Machine-learning estimates (not first-principles results):

Compound, Symmetry, Method, Electron effective mass me* along the c direction [m_e]
orthorhombic Ca2MgN2, Ibam, ML-DFT (r2SCAN), 0.3
monoclinic B6H6Sb2O2S, P21/c, ML-r2SCAN+rVV10, 1.4
CdBe2N2, P-3m1, ML-DFT (r2SCAN), 0.4
tetragonal K3SnF7, P4/mbm, ML-DFT (r2SCAN), 0.7
rhombohedral NaNpSe2, R-3m, ML-r2SCAN+rVV10, 0.7
tetragonal LiMg2AlF8, P-421m, ML-DFT (r2SCAN), 0.6
orthorhombic Ba2ZrSe2S2, Pbam, ML-DFT (r2SCAN), 0.5
rhombohedral SrK2Se2, R-3m, ML-DFT (r2SCAN), 0.3
rhombohedral MoSb2O6, R3, ML-r2SCAN+rVV10, 3
CsNaMg2P2, P4mm, ML-r2SCAN+rVV10, 0.4
TaOF3, Aem2, ML-r2SCAN+rVV10, 0.4
tetragonal ordered Ba0.5Ca0.5Se, P4/nmm, ML-r2SCAN+rVV10, 0.8
orthorhombic Ba3(BS3)2, Pnnm, ML-DFT (r2SCAN), 1.3
monoclinic YPdRuO5, P2/m, ML-DFT (r2SCAN), 2.0
orthorhombic CsInSiO4, Pna21, ML-DFT (r2SCAN), 0.5
monoclinic Sn2GePbSe4, C2, ML-r2SCAN+rVV10, 0.26
orthorhombic Pb2SiWO6, Pnma, ML-r2SCAN+U, 1.2
orthorhombic Mg14AlCrO16, Pmmm, ML-r2SCAN+U, 0.6
rhombohedral Ba2Sr(AsO4)2, R-3m, ML-DFT (r2SCAN), 0.5
tetragonal NaErZn2F8, I422, ML-DFT (r2SCAN), 0.6
tetragonal Na2AgAsS4, I-42m, ML-DFT (r2SCAN), 0.6
monoclinic ordered Zr0.75Ti0.25SnO3, Pm, ML-DFT (r2SCAN), 1.7
rhombohedral Ba2LaSbO6, R-3, ML-DFT (r2SCAN), 0.6
monoclinic RbLiHgS2, Cc, ML-r2SCAN+rVV10, 0.3